These notes report only estimates from a machine-learned model of what the named methods would give, not calculations or measurements. Some random noise has been added.

Going by ML-HSE06, the complex binding energy (neutral defects, energy cost of separating the pair) for the Re$_{Ce}$-Sr$_{Ce}$ associate in ceria (CeO$_2$) (Fm-3m) should be 1.1 eV.
For reference, the ML-HSE06 association energy (neutral defects, > 0 is attractive) for interstitial O next to interstitial Ta in 2H-WSe2 (P63/mmc) is 2.29 eV.
We consider Te on O's site next to interstitial Zr in ZrSiO4 (I41/amd), for which the ML-HSE06 pairing energy for neutral defects (energy released on pairing) is 0.8 eV.
Within ML-HSE06, the binding energy E$_b$ for neutral defects (energy released on pairing) for the hydrogen–hydrogen complex ($\mathrm{H_{N}}$–$\mathrm{H_{i}}$) in wurtzite gallium nitride comes to about 2.7 eV.
Question: For the arsenic-on-Se substitution next to nickel occupying one W site in 1L WSe₂, what is the pair stabilization energy (energy saved by combining two neutral defects into a neutral complex) in ML-HSE06? Answer: 0.9 eV.
The ML-HSE06 prediction for the binding energy E$_b$ for neutral defects (energy released on pairing) of a pair made of scandium at an interstitial site and an arsenic dopant on a sulfur site in zinc blende ZnS (F$\bar{4}$3m) is about 4.4 eV.
Next is interstitial H next to interstitial Pd in Si2N2O (Cmc21), where ML-HSE06 puts the pair binding energy for neutral pair from neutral constituents (positive = bound) at 2.1 eV.
For Mn on B's site next to interstitial B in BN (F-43m), the binding energy (positive if they attract) (between neutral defects) expected from ML-HSE06 is 1.1 eV.
At the ML-HSE06 level, the E_bind (neutral defects, positive = bound) for a Se_As-H_As pair in gallium arsenide is about 1.3 eV.
With ML-HSE06, the pair binding energy (energy released on pairing) for neutral defects for an interstitial Ta atom paired with an interstitial Pd atom in 2H-tungsten(IV) selenide (No. 194) is 0.85 eV.
When a defect pair of a substitutional Cr impurity at the Ga site and a Sc interstitial defect in wurtzite gallium nitride (P63mc) is treated with ML-HSE06, the binding energy (positive if they attract) (between neutral defects) is about 0.6 eV.
The pairing energy for neutral pair from neutral constituents (positive if bound) obtained with ML-HSE06 for the Be_Y–Ga_Y complex in cubic yttria (Ia-3) is 0.9 eV.
With ML-HSE06, the binding energy (positive if they attract) (between neutral defects) for the O$_{i}$–Ag$_{Sr}$ center in tetragonal strontium titanate (I4/mcm) is 0.15 eV.
